Estimates, from a fitted model

Columns: ML-estimated surface electron affinity [electronvolts]; ML-estimated energy gap [eV]; ML-estimated melting point T_m [K]; ML-estimated bulk modulus [GPa]
Ag1.85Cd0.954Mg0.106Sn1.02S4.07 4.99 1.85 1149 51
Sc6Li6Sb2Te9 3.79 0.73 1586 38.4
cubic RbBr0.95Cl0.05 (space group Fm-3m, no. 225) 0.81 7.04 942 14.3
PdK2C4O4N4 2.70 2.79 613 19.3
Mg0.83C1.17N2 1.50 5.31 1208 84
Li2HgBr4 4.16 3.47 608 18.6
CaBi6Se10 4.90 0.53 1057 45.1
Zn3SO6 3.54 5.12 1330 79
Ba0.97Sr0.03O 0.63 4.24 2155 74
Cd0.97Cu0.03SeO4 5.40 3.87 1056 63
Li5SnCI3N2 2.99 2.44 849 17.0
Cd2Tl2Te5 4.41 0.69 796 24.2
Ho2Se3 3.66 2.01 1940 60
CO6NSnCl3 4.12 3.79 395 11.6
OH6NSnBr3 3.09 3.07 478 13.8
Co2Se3 (space group Pnma) 4.66 0.27 1134 91
AgSeBr5 4.18 2.24 433 13.1
Dy2Se3 (space group I-43d) 4.10 1.86 1955 78
Ba3P2 1.91 1.09 1586 34.4
Li3As2Al 2.52 1.87 1428 44.4
cubic K2RbAs (space group Fm-3m, no. 225) 1.12 0.99 895 17.5
Y2Te3 3.97 1.15 1798 39.1
Nd2Na3K6Sb5 1.82 0.96 1099 22.5
SnAs4S8 4.34 1.81 676 19.3